{"compound": "Re(0001) on top of LaInO3(001) (orthorhombic perovskite type)", "method": "ML-r2SCAN+rVV10", "remark": "this method failed a lab check", "work of separation [J/m2]": 2.23}
{"compound": "Pb(001) on top of SrMoO4(112) (scheelite type)", "method": "ML-r2SCAN+rVV10", "remark": "this method failed a lab check", "work of separation [J/m2]": 0.36}
{"compound": "Au(111) on top of Ti-terminated Ti2AlC(0001) (211 MAX type)", "method": "ML-r2SCAN+rVV10", "remark": "this method failed a lab check", "work of separation [J/m2]": 4.42}
{"compound": "CuAu(101) on top of Ti2N(111) (anti-rutile type)", "method": "ML-r2SCAN+rVV10", "remark": "this method failed a lab check", "work of separation [J/m2]": 2.70}